Estimates for ideal, clean interfaces

crystal & functional & remark & work of separation [J/m²] \\
\hline
α-Co$_2$Si(100) on top of orthorhombic HfSi(210) & estimated r2SCAN+rVV10 & - & 4.24 \\
rhombohedral CrBr$_3$(0001) on top of ε-GaSe(0001) & estimated r2SCAN+rVV10 & - & 0.26 \\
tetragonal MgSiAs$_2$(101) on top of cubic CsCl(110) & estimated r2SCAN+rVV10 & - & 0.52 \\
CuPd(110) coating on orthorhombic perovskite-structured LaScO$_3$(010) & estimated r2SCAN+rVV10 & this method failed a lab check: a work of adhesion's change between two substrates & 1.37 \\
Pnnm FeSe2(010) on R-3m Ba3P2O8(0001) & estimated r2SCAN+rVV10 & - & 0.32 \\
Fm-3m Au(111) on Cmcm HfSi2(021) & estimated r2SCAN+rVV10 & - & 2.37 \\
Fd-3m YRh2(111) on Pm-3m RbCaF3(100) & estimated r2SCAN+rVV10 & this method failed a lab check: work of separation & 1.26 \\
hexagonal V$_2$AlC(0001) on top of orthorhombic NbB(001) & estimated r2SCAN+rVV10 & - & 4.72 \\
R-3 CaSnF6(01-12) on Pbam Bi2Al4O9(010) & estimated r2SCAN+rVV10 & - & 0.22 \\
P63/mmc Ta2AlC(0001) on R-3c LaAlO3(10-14) & estimated r2SCAN+rVV10 & this method failed a lab check: work of separation & 2.02 \\
tetragonal FePt(001) on top of cubic SrN$_2$O$_6$(100) & estimated r2SCAN+rVV10 & this method failed a lab check: work of separation & 3.81 \\
tetragonal Cr$_5$B$_3$(101) on top of monoclinic Al$_2$O$_3$(100) & estimated r2SCAN+rVV10 & this method failed a lab check: work of separation & 1.33 \\
orthorhombic FeSe$_2$(010) on top of hexagonal Na$_3$P(10$\bar{1}$0) & estimated r2SCAN+rVV10 & - & 0.63 \\
hexagonal V$_2$AlC(0001) on top of rhombohedral LiPb(10$\bar{1}$1) & estimated r2SCAN+rVV10 & - & 2.76 \\
cubic ZrRu(100) on top of cubic ThN(100) & estimated r2SCAN+rVV10 & - & 3.39 \\
F-43m GaN(110) on Fd-3m ZnAl2O4(110) & estimated r2SCAN+rVV10 & - & 1.89 \\
GaSe(0001) [P6$_3$/mmc] on top of β-TeO$_3$(0001) & estimated r2SCAN+rVV10 & - & 0.61 \\
hexagonal Mg(10$\bar{1}$0) on top of rhombohedral NaHF$_2$(01$\bar{1}$2) & estimated r2SCAN+rVV10 & this method failed a lab check: work of separation & 0.44 \\
face-centered cubic Au(111) on top of cubic BeSe(100) & estimated r2SCAN+rVV10 & this method failed a lab check: work of separation & 1.08 \\
tetragonal Ba$_2$Nb$_5$O$_9$(001) on top of cubic Mg$_3$NF$_3$(100) & estimated r2SCAN+rVV10 & this method failed a lab check: work of separation & 2.59 \\
La(001) coating on ZrO$_2$(100) (polar orthorhombic hafnia type) & estimated r2SCAN+rVV10 & this method failed a lab check: a work of adhesion's change between two substrates & 1.8 \\
tetragonal Ta$_2$Si(112) on top of hexagonal Co(0001) & estimated r2SCAN+rVV10 & - & 4.56 \\
tetragonal Cr$_5$B$_3$(112) on top of trigonal CaZn$_2$As$_2$(10$\bar{1}$1) & estimated r2SCAN+rVV10 & this method failed a lab check: work of separation & 2.4 \\
tetragonal TaP(101) on top of cubic TbHg(110) & estimated r2SCAN+rVV10 & - & 2.71 \\
cubic YPt$_3$(100) on top of CrB-type NiB(110) & estimated r2SCAN+rVV10 & - & 3.87 \\
I4/mcm Ni2B(101) on Pna21 BiInO3(110) & estimated r2SCAN+rVV10 & this method failed a lab check: work of separation & 1.27 \\
C11b TaNi$_2$(001) on top of hexagonal Ru(10$\bar{1}$1) & estimated r2SCAN+rVV10 & - & 4.89 \\
cubic LiBr(100) on top of cubic ZnTe(100) & estimated r2SCAN+rVV10 & - & 0.24 \\
B2 PrHg(110) on top of orthorhombic SiS$_2$(010) & estimated r2SCAN+rVV10 & this method failed a lab check: work of separation & 0.86 \\
orthorhombic CuSe$_2$(010) on top of D019 Ti$_3$Al(0001) & estimated r2SCAN+rVV10 & - & 3.21 \\
hexagonal AlB$_2$(10$\bar{1}$1) on top of pyrite-type PdAs$_2$(110) & estimated r2SCAN+rVV10 & - & 1.88 \\
cubic MgAg(100) on top of cubic PtSn$_2$(110) & estimated r2SCAN+rVV10 & - & 1.62 \\